Surrogate-model predictions

compound, space group, system, method, result
rutile tin(IV) oxide, -, (Ta_Sn–Ta_Sn) defect complex, ML-predicted DFT-HSE06, E_bind for E_F at the CBM (positive means attraction) -0.21 eV
theta-aluminium oxide, -, (Fe_i–V_O) defect complex, ML-DFT-HSE06, E_bind for neutral defects (positive means attraction) 0.9 eV
o-hafnium dioxide, Pca21, (W_Hf–Sr_Hf) defect complex, surrogate DFT-HSE06, E_bind for Sr_Hf⁻² + W_Hf⁻¹ ⇌ (Sr_Hf-W_Hf)⁻³ (positive means attraction) -0.11 eV
hexagonal La2O3, P-3m1, interstitial Li next to interstitial Na, estimated DFT-HSE06, E_bind for E_F at midgap (positive means attraction) 0.03 eV